Machine-learning estimates, not calculations

1. hexagonal Nd(0001) on trigonal SiO$_2$(10$\bar{1}$1): ML-estimated r2SCAN+rVV10 (remark: this method failed a lab check: work of separation) work of separation (WoS) 2.54 J m⁻²
2. hexagonal SrPd$_5$(10$\bar{1}$0) on cubic HfN(100): ML-estimated r2SCAN+rVV10 work of separation (WoS) 3.44 J m⁻²
3. P212121 KAs(010) on P63/mmc Al5C3N(0001): ML-estimated r2SCAN+rVV10 work of separation (WoS) 0.32 J m⁻²
4. hexagonal Nb$_3$Te$_4$(10$\bar{1}$0) on hexagonal Ti$_2$GaC(0001): ML-estimated r2SCAN+rVV10 work of separation (WoS) 2.48 J m⁻²